Estimated by a model fitted to DFT

| Crystal | Space group | Case | Theory | Remark | Result |
|---|---|---|---|---|---|
| 3C-SiC | - | Sn_C + V_C complex carrying total charge +2 | estimated HSE06 | - | hopping barrier for long-range diffusion 7.53 eV |
| θ-Al2O3 | - | Ba on the Al sublattice and an extra F atom between lattice sites on neighbouring sites | ML-predicted HSE06 | - | complex binding energy, Ba_Al(+1) + F_i(0) → Ba_Al–F_i(+1) 1.25 eV |
| monoclinic ZrO2 | - | substitutional Ca on the Zr site as a nearest neighbour of the Na interstitial | surrogate HSE06 | - | binding energy for all-neutral constituents 3.94 eV |
| rhombohedral LaAlO3 | - | complex of one Sb atom in place of a host Al atom and Ba at a site normally held by La at nearest-neighbour separation | surrogate HSE06 | shallow levels aren't counted | +1/-1 level relative to the VBM 3.94 eV |
| cubic In2O3 | - | complex of Be replacing an In atom and a vacancy on the In site | surrogate HSE06 | - | binding energy of the pair in charge state +1 1.45 eV |
| baddeleyite-type HfO2 | - | vacancy of O next to interstitial N | ML-HSE06 | shallow levels aren't counted | -1/-3 transition level relative to the CBM (downward) 0.46 eV |
| wurtzite GaN | P63mc | rhenium replacing a gallium atom paired with a beryllium interstitial | ML-predicted HSE06 | - | defect-pair binding energy for Re_Ga(+1) + Be_i(+2) → Re_Ga–Be_i(+3) -0.73 eV |
| wurtzite AlN | P63mc | Hf_Al-N_Al complex | ML-estimated HSE06 | - | energy lowering upon pairing, Hf_Al(+1) + N_Al(-2) → Hf_Al–N_Al(-1) 2.16 eV |
| 2H-MoS2 | P63/mmc | B on Mo's site next to Sr on Mo's site | ML-HSE06 | - | energy gain upon B_Mo(-1) + Sr_Mo(0) → B_Mo–Sr_Mo(-1) 1.64 eV |
| α-quartz SiO2 | - | 1NN complex of Li at an interstitial site with the C_O substitutional defect | ML-estimated HSE06 | shallow levels aren't counted | 0/-1 charge-state transition energy above the VBM 4.35 eV |
| beta-silicon nitride | - | complex of a vanadium interstitial defect and a Ga-on-Si substitution | ML-predicted DFT-HSE06 | shallow levels aren't counted | (-/2-) double acceptor level below the conduction band 0.36 eV |
| BAs | F-43m | interstitial Ca atoms, q = +2, zinc-blende | surrogate r2SCAN | - | diffusion barrier 2.02 eV |